Estimated by a model fitted to DFT

estimated r2SCAN+rVV10 gives Ta₂C (0001) with a BaMoO₃ (100) overlayer a work of separation of 3.58 J m⁻².
estimated r2SCAN+rVV10 predicts that R-3m TlErS2(0001) on R-3m RbYS2(11-20) has a work of separation of 0.3 J m⁻².
estimated r2SCAN+rVV10 gives AcOBr (001) with a NiB (010) overlayer (remark: this method failed a lab check: work of separation) a work of separation of 0.38 J m⁻².
estimated r2SCAN+rVV10 gives HoNiSb (110) with a NaAlF₄ (010) overlayer a work of separation of 0.52 J m⁻².
estimated r2SCAN+rVV10 predicts that Pd₂B (010) with a LaZn₅ (112̄1) overlayer has a work of separation of 2.88 J m⁻².
estimated r2SCAN+rVV10 gives Mn₅Ge₃ (101̄0) with a V₂AlC (0001) overlayer a work of separation of 4.07 J m⁻².
estimated r2SCAN+rVV10 gives I-42m V3S(110) on Pnnm RuSb2(101) (remark: this method failed a lab check: work of separation) a work of separation of 2.38 J m⁻².
estimated r2SCAN+rVV10 gives NaI (110) with a GaSb (110) overlayer a work of separation of 0.49 J m⁻².